ML estimates for possibly hypothetical materials (not calculations):

Calculations on CdV2S4 (I-4) with ML-r2SCAN meta-GGA yield an electron effective mass of 3.8 electron masses.
With an ML model of a dielectric-dependent hybrid + spin-orbit coupling, we obtain for the β-Al₀.₇₅In₀.₅Ga₀.₇₅O₃/β-Ga₁.₂₅Al₀.₇₅O₃ heterojunction, strained to β-Al₁.₂₅In₀.₂₅Ga₀.₅O₃ (001) (remark: this method failed a lab check) a hole barrier from the first layer into the second of 0.23 eV.
With ML-r2SCAN+rVV10 with HSE06 band edges, we obtain for Zr(0001)/CuPN₂(100) (remark: this method failed a lab check) an electron barrier of 1.90 eV.
Calculations on amorphous Al67Sr33 oxynitride with 35% N with ML-r2SCAN+rVV10 (remark: a learned potential made the glass) yield a Young's modulus of 111 GPa.
Calculations on Hf₂S(0001)/Hf₂N₂S(011̄1) with ML-r2SCAN+rVV10 (remark: this method failed a lab check) yield a work of separation of 3.03 J/m².
Calculations on glassy Ta₂₂.₈La₈O₆₉.₁ with ML-r2SCAN+rVV10 (remark: a learned potential made the glass) yield a formation energy of -3.25 eV/atom.
Calculations on Bi6Sr3Fe4O24 (P-1) with ML-r2SCAN+U yield an estimated band gap of 0.51 eV.
With ML-r2SCAN meta-GGA, we obtain for HfZr2Co2 (R-3m) a shear modulus of 47.3 GPa.
With ML-HSE06 on a learned potential's paths, we obtain for O migration by the interstitial mechanism in Bi2(SO4)(TeO3)2 (C2/c) (charge: 2, path: the easiest) a migration barrier of 0.77 eV.
Calculations on CoBaS₂ (#62) with ML-r2SCAN+rVV10 (remark: without LO-TO splitting) yield a highest zone-center phonon of 371 cm⁻¹.
With ML-r2SCAN+rVV10 with HSE06 band edges, we obtain for Ti(0001)/RuAl₂(111) (remark: this method failed a lab check) an electron barrier of 0.78 eV.
Calculations on Pm-3m LaSn3(100) on Fm-3m Li3Sb(100), fit 2 with ML-r2SCAN+rVV10 with HSE06 band edges (remark: this method failed a lab check) yield an electron barrier of 0.74 eV.
With an ML model of the study of adsorption in HSE06 (starting from r2SCAN's structures), we obtain for an ordered Sn₀.₄Ge₀.₆Te(0001) slab (#160) an adsorption energy of CO by HSE06 of -0.06 eV.
Calculations on SrSn(111)/CaF₂(110) with ML-r2SCAN+rVV10 with HSE06 band edges (remark: this method failed a lab check) yield an electron barrier of 2.36 eV.
With ML-r2SCAN+rVV10, we obtain for glassy AsSbSe (atomic ratio As:Sb:Se = 9:35:56) (remark: a learned potential made the glass) a density of 5.13 g/cm³.
Calculations on a W₂InAgO₈(110) slab (#13) with ML-r2SCAN meta-GGA yield a surface energy of 0.61 J/m².
With ML-r2SCAN meta-GGA, we obtain for CH₆N₅NaO₃ (#15) a hole mass of 8.5 m_e.
With ML-r2SCAN+rVV10, we obtain for PrFrF₄ (#62) a formation energy of -3.89 eV per atom.
Calculations on LiGe2Br5 (Imm2) with ML-HSE06 hybrid DFT yield an electronic permittivity of 4.97.
Calculations on the HfAl₃/AlAs(110) contact with ML-r2SCAN with HSE06 band edges (remark: this method failed a lab check) yield an electron barrier of 0.74 eV.
With ML-r2SCAN meta-GGA, we obtain for a Mg₂GeS₄(101) slab (#71) (from the bulk band edges) an ionization energy of 5.95 eV.
With ML-r2SCAN with HSE06 band edges, we obtain for the HfRu/In₂AsP(001) contact (remark: this method failed a lab check) an electron barrier of -0.07 eV.
Calculations on Mg2BN2F (Pbca) with ML-r2SCAN meta-GGA (remark: without LO-TO splitting) yield a highest zone-center phonon of 1839 cm⁻¹.
With ML-r2SCAN+rVV10, we obtain for MgCaK₂Sb₂ (#115) an electron effective mass of 0.261 electron masses.